ML estimates for possibly hypothetical materials (not first-principles results):

amorphous Ta52Al48 oxide
functional: ML-r2SCAN
remark: a learned potential made the glass
formation energy: -3.01 eV/atom

amorphous Mg49As39Sr12 oxynitride with 20% N
functional: ML-r2SCAN
remark: a learned potential made the glass
formation energy: -2.25 eV/atom